Estimates, from a fitted model

# ML-estimated Debye temperature [K]; ML-estimated highest optical phonon frequency [wavenumbers]; ML-estimated formation enthalpy [eV/atom]; ML-estimated hardness [GPa]; ML-estimated thermal conductivity [W/(m K)]
Hf1.04Mn1.02Zn0.04P0.9 = 404 407 -0.95 10 6.8
Ca₂Mn₂CoAs₂O₂ = 287 482 -1.55 5.0 2.7
Mg₀.₄Ni₀.₆Pd₁.₂₅Sb = 238 272 -0.53 4.7 23
Nb₁₀Pd₆C = 305 490 -0.30 6.1 11
Cl₄ReB₃ = 217 1060 -0.74 2.8 4.0
La₂CaPtO₆ = 369 660 -2.84 7.4 2.7
Ta₀.₉₄₆₅W₀.₀₅₃₅ = 265 189 -0.01 2.0 42
DyPtGe₃ = 263 253 -0.72 3.8 15